Learned estimates of DFT results for materials that may not exist (not calculations)

With ML-r2SCAN+rVV10 shifted to the HSE06 gap, we obtain for Mn10H12Br10Se8 in P-1 a refractive index at 589 nm of 2.37. Calculations on CoCsF6Sc in P-1, triclinic with ML-r2SCAN+U+rVV10 shifted to the HSE06 gap yield a refractive index at 589 nm of 1.49.